PaAgNa2S4 (P2/m), sulfur vacancy, in the growth that favours it most by ML-r²SCAN with HSE06 band edges (remark: further charges may be stable) -> formation energy ΔEf with the Fermi level at the center of the bandgap 2.08 eV
anhydrous carnotite (VUKO6), interstitial oxygen, in the growth that favours it most by ML-r²SCAN with HSE06 band edges (remark: further charges may be stable) -> formation energy ΔEf with the Fermi level at the center of the bandgap 2.02 eV
lanthanum oxytelluride (La2O2Te) (I4/mmm), magnesium-for-lanthanum substitution, in the growth that favours it most by ML-r²SCAN with HSE06 band edges (remark: further charges may be stable) -> formation energy ΔEf with the Fermi level at the center of the bandgap 0.52 eV
Bi2TeS2 (R3m), tin-for-bismuth substitution, in the growth that favours it most by ML-r²SCAN+rVV10 with HSE06 band edges (remark: further charges may be stable) -> formation energy ΔEf with the Fermi level at the center of the bandgap 0.29 eV
A-type thulium monosilicate, helium at an interstitial site by an ML model of the study of a defect (r²SCAN, against HSE06's band edges) (remark: further charges may be stable) -> defect formation energy for a midgap Fermi level, minimized over the allowed atomic chemical potentials 1.26 eV
SiSbAs (Pbam), silicon vacancy, in the growth that favours it most by ML-r²SCAN with HSE06 band edges (remark: further charges may be stable) -> formation energy ΔEf with the Fermi level at the center of the bandgap 1.69 eV
aluminum(III) oxide (Al2O3) (R-3c), magnesium-for-aluminum substitution, in the growth that favours it most by ML-r²SCAN with HSE06 band edges (remark: further charges may be stable) -> formation energy ΔEf with the Fermi level at the center of the bandgap -0.51 eV
InSb2S4Cl (C2/m), interstitial Cu, in the growth that favours it most by ML-r²SCAN+rVV10 with HSE06 band edges (remark: further charges may be stable) -> formation energy ΔEf with the Fermi level at the center of the bandgap 0.42 eV
sodium orthogermanate (Na4GeO4) (P-1), chlorine-for-oxygen substitution, in the growth that favours it most by ML-r²SCAN with HSE06 band edges (remark: further charges may be stable) -> formation energy ΔEf with the Fermi level at the center of the bandgap 1.12 eV
Al2WO6 (P-31m), interstitial Li by an ML model of the study of a defect (r²SCAN, against HSE06's band edges, with one trapped carrier's self-interaction removed) (remark: further charges may be stable) -> defect formation energy for a midgap Fermi level, minimized over the allowed atomic chemical potentials -0.03 eV
AsAlN2 (Pna21), potassium-for-arsenic substitution by an ML model of the study of a defect (r²SCAN, against HSE06's band edges, with one trapped carrier's self-interaction removed) (remark: further charges may be stable) -> defect formation energy for a midgap Fermi level, minimized over the allowed atomic chemical potentials 3.59 eV
Zn3TeS2 (Cc), tungsten-for-zinc substitution by an ML model of the study of a defect (r²SCAN, against HSE06's band edges) (remark: further charges may be stable) -> defect formation energy for a midgap Fermi level, minimized over the allowed atomic chemical potentials 3.51 eV
SiC (R3m), Ni on Si's site, in the growth that favours it most by ML-r²SCAN with HSE06 band edges (remark: further charges may be stable) -> formation energy ΔEf with the Fermi level at the center of the bandgap 4.24 eV
SnPbK2I2Cl4 (P21/c), sulfur-for-chlorine substitution by an ML model of the study of a defect (r²SCAN+rVV10, against HSE06's band edges, with one trapped carrier's self-interaction removed) (remark: further charges may be stable) -> defect formation energy for a midgap Fermi level, minimized over the allowed atomic chemical potentials 0.04 eV
dibarium stannate (Ba2SnO4) (I4/mmm), potassium-for-barium substitution, in the growth that favours it most by ML-r²SCAN with HSE06 band edges (remark: further charges may be stable) -> formation energy ΔEf with the Fermi level at the center of the bandgap -0.11 eV
Zn4SeS3 (I4/mcm), fluorine-for-selenium substitution, in the growth that favours it most by ML-r²SCAN+rVV10 with HSE06 band edges (remark: further charges may be stable) -> formation energy ΔEf with the Fermi level at the center of the bandgap 0.81 eV
RaLiB3S6 (Cc), thulium-for-lithium substitution by an ML model of the study of a defect (r²SCAN, against HSE06's band edges) (remark: further charges may be stable) -> defect formation energy for a midgap Fermi level, minimized over the allowed atomic chemical potentials 2.59 eV
AlGa3P4 (P-43m), germanium-for-phosphorus substitution by an ML model of the study of a defect (r²SCAN, against HSE06's band edges) (remark: further charges may be stable) -> defect formation energy for a midgap Fermi level, minimized over the allowed atomic chemical potentials 0.63 eV
YF3 (Pnma), Sr on Y's site by an ML model of the study of a defect (r²SCAN, against HSE06's band edges, with one trapped carrier's self-interaction removed) (remark: further charges may be stable) -> defect formation energy for a midgap Fermi level, minimized over the allowed atomic chemical potentials -1.73 eV
As2SeS2 (P21/c), O on S's site, in the growth that favours it most by ML-r²SCAN+rVV10 with HSE06 band edges (remark: further charges may be stable) -> formation energy ΔEf with the Fermi level at the center of the bandgap 0.41 eV
Cd4OS3 (Pmn21), indium-for-cadmium substitution, in the growth that favours it most by ML-r²SCAN with HSE06 band edges (remark: further charges may be stable) -> formation energy ΔEf with the Fermi level at the center of the bandgap -0.23 eV
Ga6CdAc12SeS27 (P41212), interstitial actinium, in the growth that favours it most by ML-r²SCAN+rVV10 with HSE06 band edges (remark: further charges may be stable) -> formation energy ΔEf with the Fermi level at the center of the bandgap 2.47 eV
Tl8Sr4Se7O (P21/c), bromine-for-selenium substitution by an ML model of the study of a defect (r²SCAN, against HSE06's band edges, with one trapped carrier's self-interaction removed) (remark: further charges may be stable) -> defect formation energy for a midgap Fermi level, minimized over the allowed atomic chemical potentials 0.27 eV
CuBSe2 (P21/c), hydrogen at an interstitial site by an ML model of the study of a defect (r²SCAN, against HSE06's band edges) (remark: further charges may be stable) -> defect formation energy for a midgap Fermi level, minimized over the allowed atomic chemical potentials 0.90 eV
Mo3Bi10O24 (C2), sulfur at an interstitial site by an ML model of the study of a defect (r²SCAN, against HSE06's band edges) (remark: further charges may be stable) -> defect formation energy for a midgap Fermi level, minimized over the allowed atomic chemical potentials 1.83 eV
Na2LiPSe4 (I-42m), interstitial sodium, in the growth that favours it most by ML-r²SCAN with HSE06 band edges (remark: further charges may be stable) -> formation energy ΔEf with the Fermi level at the center of the bandgap 0.95 eV
Ga4HgP4Se (R3m), phosphorus-on-selenium antisite, in the growth that favours it most by ML-r²SCAN with HSE06 band edges (remark: further charges may be stable) -> formation energy ΔEf with the Fermi level at the center of the bandgap 0.45 eV
Ga2GeSe (I-42d), As on Se's site, in the growth that favours it most by ML-r²SCAN with HSE06 band edges (remark: further charges may be stable) -> formation energy ΔEf with the Fermi level at the center of the bandgap 0.19 eV
Sr2OCN2 (R-3m), chlorine-for-oxygen substitution, in the growth that favours it most by ML-r²SCAN with HSE06 band edges (remark: further charges may be stable) -> formation energy ΔEf with the Fermi level at the center of the bandgap 0.01 eV
HgMg5S6 (C2/m), mercury vacancy by an ML model of the study of a defect (r²SCAN, against HSE06's band edges) (remark: further charges may be stable) -> defect formation energy for a midgap Fermi level, minimized over the allowed atomic chemical potentials 0.52 eV
Sn2CaF9 (P1), fluorine vacancy, in the growth that favours it most by ML-r²SCAN with HSE06 band edges (remark: further charges may be stable) -> formation energy ΔEf with the Fermi level at the center of the bandgap 0.88 eV
GaZnPS (R3m), zinc vacancy, in the growth that favours it most by ML-r²SCAN with HSE06 band edges (remark: further charges may be stable) -> formation energy ΔEf with the Fermi level at the center of the bandgap 0.89 eV